Machine-learning estimates, not calculations

Compound, Space group, Case, Theory, Remark, Result
4H-SiC, P63mc, nearest-neighbour pair of the Te_C substitutional defect and Sc on the Si sublattice, ML-estimated HSE06, shallow levels aren't counted, transition level for +2/+1 relative to the VBM 0.05 eV
wurtzite GaN, P63mc, "extra, interstitial C atom next to a Cu interstitial", ML-estimated HSE06, shallow levels aren't counted, transition level for +3/+2 relative to the VBM 0.59 eV
tetragonal SrTiO3, -, 1NN complex of Zn on the Ti sublattice with P at a site normally held by Sr, ML-HSE06, shallow levels aren't counted, thermodynamic charge transition level (-2/-3) from the valence band 3.2 eV
rutile TiO2, -, Ta substituting for Ti next to an O interstitial, ML-HSE06, shallow levels aren't counted, transition level above valence band (+1/-1) 1.88 eV